Machine-learning estimates for possibly hypothetical materials

MgSrAlTaO6 in F-43m; ML-DFT-r2SCAN; cohesive energy 6.45 eV per atom
MoMnSi2 in P2_1; ML-DFT-r2SCAN; cohesive energy 4.95 eV per atom
C12H16O5 in P-1; ML-r2SCAN+rVV10; cohesive energy 4.73 eV per atom
BaYPdS3 in Cmcm; ML-r2SCAN+rVV10; cohesive energy 5.25 eV per atom
La4Ba3Au in Pm; ML-DFT-r2SCAN; cohesive energy 3.33 eV per atom
Hf8Co3Ni4Os in R3m; ML-DFT-r2SCAN; cohesive energy 6.18 eV per atom
Rb2PbBr4 in Pbam; ML-r2SCAN+rVV10; cohesive energy 3.12 eV per atom
SrTh2Cr4Ge5C3 in C2/c; ML-DFT-r2SCAN; cohesive energy 5.03 eV per atom
LaAu5Ga2Sn in P4/mmm; ML-r2SCAN+rVV10; cohesive energy 4.02 eV per atom
MnTlSiSn2S8 in P1; ML-r2SCAN+rVV10; cohesive energy 3.83 eV per atom
CeMnRuSi2 in I-4m2; ML-DFT-r2SCAN; cohesive energy 5.35 eV per atom
K2LiAlSb2 in Ibam; ML-r2SCAN+rVV10; cohesive energy 2.77 eV per atom
Sr3AuN in Cmcm; ML-r2SCAN+rVV10; cohesive energy 3.54 eV per atom
K4Zr3BrO7 in R-3c; ML-DFT-r2SCAN; cohesive energy 5.57 eV per atom
In2GeSe in P4/mmm; ML-DFT-r2SCAN; cohesive energy 3.01 eV per atom
K2In7Co7SbP4 in P4/mmm; ML-DFT-r2SCAN; cohesive energy 3.50 eV per atom